Estimated by a model fitted to DFT

| Crystal | Functional | Interface separation energy [J/m^2] |
|---|---|---|
| BaBiO₃(010) covered by PbSe(110) | estimated r2SCAN+rVV10 | 0.76 |